| Compound | Symmetry | System | Method | Remark | Formation energy (charge +1, Fermi level at VBM) [eV] |
|---|---|---|---|---|---|
| BaCdZn2Te4 | I-42m, No. 121 | substitutional Li impurity at the Zn site, in the growth that favours it most | ML-r2SCAN+rVV10 with HSE06 band edges | further charges may be stable | 0.81 |